Surrogate-model predictions

When cubic Cu3Au(110) covered by fcc Ag(111) is calculated with ML-r²SCAN+rVV10, the work of separation is 2.4 J/m². We ran ML-r²SCAN+rVV10 on cubic LaSb(100) covered by α-Pt2Si(101) and found that its work of separation is 2 J/m². We ran ML-r²SCAN+rVV10 on P4/nmm TaMoN(001) on Pmn21 AgCd2GaS4(100) (remark: this method failed a lab check: work of separation) and found that its work of separation is 1.2 J/m². We ran ML-r²SCAN+rVV10 on fcc Rh(111) covered by cubic NbC(100) and found that its work of separation is 3.7 J/m². When Im-3m Ra(100) on Pm-3n Nb3Ge(100) is calculated with ML-r²SCAN+rVV10, the work of separation is 1.8 J/m². We ran ML-r²SCAN+rVV10 on orthorhombic CrB(021) covered by monoclinic TaS3(10-1) and found that its work of separation is 2.8 J/m². We ran ML-r²SCAN+rVV10 on cubic SnF3(110) covered by bcc Mo(110) (remark: this method failed a lab check: work of separation) and found that its work of separation is 1.6 J/m². When orthorhombic PbBr2(001) covered by bcc Nb(110) is calculated with ML-r²SCAN+rVV10 (remark: this method failed a lab check: work of separation), the work of separation is 1.6 J/m². When bcc Li(110) covered by fcc Co(100) is calculated with ML-r²SCAN+rVV10, the work of separation is 2.1 J/m². When cubic ZrRu(100) covered by cubic HfRu(100) is calculated with ML-r²SCAN+rVV10, the work of separation is 7 J/m². We ran ML-r²SCAN+rVV10 on Cu(001) deposited on InTaO4(−111) (remark: this method failed a lab check: a work of adhesion's change between two substrates) and found that its work of separation is 1.2 J/m². When orthorhombic Na2PtO2(011) covered by orthorhombic Pt2Ge3(100) is calculated with ML-r²SCAN+rVV10 (remark: this method failed a lab check: work of separation), the work of separation is 0.9 J/m². We ran ML-r²SCAN+rVV10 on Pm-3n V3Sn(110) on P-3m1 Ti2O(10-10) and found that its work of separation is 5.1 J/m². We ran ML-r²SCAN+rVV10 on orthorhombic Sr2Si(001) covered by cubic GaAs(100) and found that its work of separation is 1.5 J/m². We ran ML-r²SCAN+rVV10 on Im-3m Cr(110) on P4/mbm Nb3B2(111) and found that its work of separation is 4.4 J/m². When cubic Mg2Sn(111) covered by cubic ScAl3(110) is calculated with ML-r²SCAN+rVV10 (remark: this method failed a lab check: work of separation), the work of separation is 1.4 J/m². When I-42m Cu2HgSiTe4(001) on Fm-3m CaSe(100) is calculated with ML-r²SCAN+rVV10, the work of separation is 0.6 J/m². When rhombohedral Ba3Nb2O8(01-12) covered by MAX-phase Ti2AlN(0001) is calculated with ML-r²SCAN+rVV10 (remark: this method failed a lab check: work of separation), the work of separation is 1.3 J/m². We ran ML-r²SCAN+rVV10 on monoclinic ZrSe3(001) covered by orthorhombic HfSi(001) (remark: this method failed a lab check: work of separation) and found that its work of separation is 1.1 J/m². We ran ML-r²SCAN+rVV10 on Cu(001) on LiYF4(101) (scheelite structure) (remark: this method failed a lab check: a work of adhesion's change between two substrates) and found that its work of separation is 0.5 J/m². When orthorhombic PtO2(010) covered by CsCl-type TlCl(110) is calculated with ML-r²SCAN+rVV10, the work of separation is 1.1 J/m². When Cu(111) deposited on YF3(001) is calculated with ML-r²SCAN+rVV10 (remark: this method failed a lab check: a work of adhesion's change between two substrates), the work of separation is 0.7 J/m². We ran ML-r²SCAN+rVV10 on Fm-3m Th(110) on Pm-3m TiTc(110) and found that its work of separation is 3.3 J/m². When chalcopyrite CuInTe2(001) covered by C15 YPt2(100) is calculated with ML-r²SCAN+rVV10 (remark: this method failed a lab check: work of separation), the work of separation is 2.3 J/m².